Rough figures, taken from calculations and perturbed at random

Crystal; Space group; System; Method; Remark; Result
MgO; Fm-3m; one B atom in place of a host Mg atom next to a single Mg vacancy; approximate HSE06; at or just beyond a band edge in HSE06; transition level above valence band (-1/-3) 6.72 eV
bulk 2H-MoS2; -; substitutional Ta on the Mo site directly beside Se at a site normally held by S; approximate HSE06; -; binding energy of the complex formed via Se_S(0) + Ta_Mo(-1) → Se_S–Ta_Mo(-1) 0.16 eV
wurtzite AlN; -; O on N's site next to Si on Al's site; approximate HSE06; -; binding energy (positive if they attract) (O_N(+1) + Si_Al(+1) → O_N–Si_Al(+2)) -0.75 eV
α-Al2O3; R-3c; Ge on Al's site; approximate HSE06; some electrons of Ge_Al(-3) may be the host's own; (-1/-3) level measured from the valence band maximum 8.14 eV
bulk hexagonal BN; -; Mo in interstitial configuration in the +2 charge state, unpaired electrons: 2; approximate HSE06; -; activation energy for migration (within the (0 0 1) plane) 1.87 eV
Y3Al5O12; Ia-3d; +1 state of interstitial Li, garnet; approximate r2SCAN; -; migration barrier (in all three dimensions) 0.45 eV
hexagonal La2O3; P-3m1; one Y atom in place of a host La atom adjacent to a single H interstitial; approximate HSE06; -; binding energy with the Fermi level at the host's own trapped hole's level 0.04 eV
rutile GeO2; -; Co_i(+2), unpaired electrons: 1; approximate r2SCAN; "By the program's test, r2SCAN's top is a crossing of two electronic states, and not a smooth saddle; If the spin changes on the way, to 3 unpaired electrons, the barrier in r2SCAN could be as low as 0.66 eV; If the spin changes on the way, to 3 unpaired electrons, the barrier in HSE06 could be as low as 0.41 eV"; long-range migration barrier (along [0 0 1]) 1.48 eV
ZrN; Fm-3m; Mn migration by the vacancy mechanism, rock-salt, on Zr's site, paired with a vacancy of Zr; approximate r2SCAN; The lowest form has the vacancy as far from the guest as the definition allows, so they may repel, and be kept together only by the definition; energy barrier for diffusion (excluding formation) (in all three dimensions) 3.23 eV
bulk 2H-WS2; -; first-neighbour pair formed by C substituting for S and a single Nb atom replacing W; approximate HSE06; -; neutral complex dissociation energy -0.11 eV
orthorhombic YF3; -; interstitial Ta atom with charge +2, unpaired electrons: 1; approximate HSE06; -; migration enthalpy (along [0 1 0]) 1.14 eV
ZnO; -; Br atom at an interstitial site, q = +1, wurtzite; approximate r2SCAN; In r2SCAN a form with the displaced host atom further from the guest, or the host further rearranged, lies up to 0.2 eV below the lowest compact form; kinetic barrier to long-range diffusion (within the (0 0 1) plane) 0.14 eV
α-quartz SiO2; P3221; one Sn atom in place of a host Si atom and the Ga_Si substitutional defect side by side; approximate HSE06; some electrons of Ga_Si–Sn_Si(-2) may be the host's own; transition level above valence band (-1/-2) 7.26 eV
β-Si3N4; -; O interstitial adjacent to Hf substituting for Si; approximate HSE06; -; binding energy for E_F pinned at the valence band's top 1.11 eV
anatase TiO2; -; Y on Ti's site; approximate HSE06; the host may rearrange around Y_Ti(+1); transition level above valence band (+1/0) 1.6 eV
hafnon (HfSiO4); -; vacant O site beside an O vacancy; approximate HSE06; -; complex binding energy for total charge +4 0.79 eV